Estimates, from a fitted model

For each compound: ML-estimated refractive index; ML-estimated formation energy [eV/atom]
InTlO2, 2.47 -1.37
KSc0.995Ho0.005F4, 1.42 -3.90
CuGa0.86Al0.14O2, 2.27 -1.69
cubic NaH0.19F0.81 (Fm-3m), 1.35 -2.47
Mg14C5O24, 1.64 -2.67